Machine-learning estimates for real and hypothetical materials (not first-principles results)

formula, space group, functional, unscreened plasma frequency [eV]
AgYRhPt, F-43m, ML-DFT-r2SCAN, 4.86